## SrMnPtO6 [P312], at 300 K
ML-r2SCAN meta-GGA results
isotopically pure lattice thermal conductivity: 6.4 W/mK